Estimates, from a fitted model

compound | ML-estimated formation enthalpy [eV/atom]
CaP: -1.23
Mg$_{13}$Co$_3$: 0.00
Hf$_7$SiO$_{12}$: -3.48
Mn$_9$Al$_4$Co$_5$Si$_4$: -0.39
VAg (Pm$\bar{3}$m, no. 221): 0.19
Mg$_{0.0558}$Fe$_{0.8742}$O: -1.57
Na$_8$ZrO$_6$: -2.07
Tm2Nd4S3O14: -3.06
GeIrO$_4$: -1.35
LiIrO$_3$: -1.28
YBrO: -3.31
Ga$_4$Lu$_5$: -0.64
SmZrAs$_3$ (Pnma, no. 62): -1.23
La$_2$Ag$_2$Te$_3$S: -1.29
LaTiClO$_6$: -2.13
S$_{18}$O$_{49}$: -1.21
Zn$_{11}$Co$_4$: -0.12
Ca2V2SnO9: -2.69
K$_3$FeF$_6$: -2.91
YF$_2$ (P6/mmm, no. 191): -3.71
NCu$_4$: 0.20
InCl$_3$: -1.40
SrTi6Au3: -0.35
ErGaS$_3$: -1.63